Surrogate-model predictions

Task: estimate the estimated HSE06 result for Ag on Si's site next to Ga on Si's site in quartz (SiO2) [P3221] (remark: shallow levels aren't counted).
Answer: transition level above valence band (-3/-4) 5.18 eV

Q: What does estimated HSE06 give for the Hf-on-Al substitution directly beside one W atom in place of a host Al atom in rhombohedral LaAlO3 [R-3c] (remark: shallow levels aren't counted)?
A: The E_C − ε(+1/0) is 0.52 eV.

Q: What does estimated HSE06 give for interstitial Fe diffusion in GeO2 [P42/mnm] (rutile, charge +2)?
A: The activation energy for migration is 1.06 eV.

Task: estimate the ML-predicted HSE06 result for the 1NN complex of a vacancy on the Ga sublattice with the Lu-on-Ga substitution in cubic GaAs (remark: shallow levels aren't counted).
Answer: location of ε(-1/-2) above the valence band edge 0.53 eV

Q: What does surrogate HSE06 give for Au occupying one Si site with the Na interstitial as its nearest neighbour in 3C-SiC [F-43m]?
A: The pair binding energy (Au_Si(0) + Na_i(+1) → Au_Si–Na_i(+1)) is 0.46 eV.

Task: estimate the estimated HSE06 result for a C_Ti substitution paired with an extra, interstitial K atom in anatase (TiO2) (remark: shallow levels aren't counted).
Answer: (+2/+1) level measured from the valence band maximum 0.71 eV

Task: estimate the ML-predicted HSE06 result for the first-neighbour pair formed by Sc at a site normally held by Mo and one Sc atom in place of a host Mo atom in 2H-MoS2 [P63/mmc] (remark: shallow levels aren't counted).
Answer: charge transition level (-1/-2) below the conduction band minimum 1.1 eV

Task: estimate the ML-DFT-HSE06 result for a pair made of Li at an interstitial site and vanadium at an interstitial site in monoclinic hafnium oxide [#14].
Answer: association energy (isolated defects minus complex) for neutral defects 1.1 eV

Task: estimate the ML-predicted HSE06 result for interstitial P atoms [+3] in In2O3 (bixbyite).
Answer: long-range migration barrier 1.51 eV

Task: estimate the ML-HSE06 result for Mg substituting for Zn paired with a single Zn vacancy at nearest-neighbour distance in zinc-blende ZnSe (remark: shallow levels aren't counted).
Answer: ε(0/-1) − E_V 0.65 eV

Task: estimate the ML-estimated HSE06 result for Sn on C's site next to interstitial N in diamond.
Answer: pair binding energy for a Fermi level at the valence band's top 1.13 eV

Task: estimate the ML-predicted HSE06 result for interstitial Ni diffusion in ZnO [P63mc] (wurtzite, charge +1).
Answer: migration barrier 0.42 eV

Task: estimate the ML-predicted r2SCAN result for substitutional C on the Ni sublattice diffusing with a Ni vacancy in NiSi [Pnma] (orthorhombic).
Answer: migration barrier 2.19 eV

Task: estimate the ML-predicted HSE06 result for the first-neighbour pair formed by substitutional Li on the Ga site and one Br atom in place of a host N atom in wurtzite GaN (remark: shallow levels aren't counted).
Answer: +2/+1 ionization level above the VBM 0.09 eV

Task: estimate the estimated r2SCAN result for Ag migration by the interstitial mechanism in AlN [P63mc] (wurtzite, charge 0).
Answer: migration enthalpy 0.63 eV

Q: What does ML-estimated HSE06 give for a C_Si substitution paired with a carbon interstitial in beta-Si3N4 (remark: shallow levels aren't counted)?
A: The energy of the -2/-4 transition above the valence band top is 5.19 eV.

Task: estimate the ML-estimated r2SCAN result for Ge interstitial in charge state 0 in YF3 [Pnma] (orthorhombic).
Answer: activation energy for migration 0.63 eV

Task: estimate the estimated HSE06 result for an extra Fe atom between lattice sites and the V_Ge defect on neighbouring sites in zinc-blende SiGe [F-43m] (an ordered alloy) (remark: shallow levels aren't counted).
Answer: transition level above valence band (-1/-2) 0.7 eV

Task: estimate the ML-estimated HSE06 result for substitutional Hf on the Mg site next to the N_O substitutional defect in MgO [Fm-3m] (remark: shallow levels aren't counted).
Answer: +2/+1 thermodynamic level below the CBM 5.73 eV

Task: estimate the ML-estimated HSE06 result for a Cl_i interstitial beside Zr on the B site in bulk hexagonal BN (remark: shallow levels aren't counted).
Answer: transition level below conduction band (+1/0) 3.48 eV

Task: estimate the ML-predicted HSE06 result for a Co_i interstitial beside a Sb_Y substitution in cubic Y2O3.
Answer: binding energy of the +5 complex -1.38 eV

Q: What does ML-HSE06 give for the Li_In substitutional defect paired with As at a site normally held by In at nearest-neighbour distance in crystalline InGaZnO4, with Ga and Zn ordered in rows?
A: The binding energy (positive if they attract) (As_In(+2) + Li_In(-1) → As_In–Li_In(+1)) is 1.1 eV.

Q: What does estimated HSE06 give for an I_O substitution paired with a Sr atom occupying a La site in hexagonal La2O3 (remark: shallow levels aren't counted)?
A: The transition level above valence band (0/-2) is 4.81 eV.

Task: estimate the ML-predicted HSE06 result for Ba on the Hf site paired with substitutional I on the O sublattice in HfZrO4 [Pc] (an ordered alloy).
Answer: binding energy for all-neutral constituents 4.43 eV